compound  space group  functional  electron effective mass m* [m_e]
rubidium mercury uranium selenide (Rb3Hg2USe6)  C2/m, no. 12  ML-r2SCAN+rVV10  3.6
Rb2NpPuS4  P2/m  ML-r2SCAN+rVV10  7.6
Na2LiY3Te3Se3  P31, no. 144  ML-r2SCAN  0.59
Hf2Ru3Sb2  P-1  ML-r2SCAN  1.11
Mg11V12Ga3O44  P-1  ML-r2SCAN+U  15.0
CsCaYTe2S  R3, no. 146  ML-r2SCAN+rVV10  0.62
Ag3AuO3  P21/c  ML-r2SCAN  0.99
Ba3HoU2O9  Cm  ML-r2SCAN+U  7.3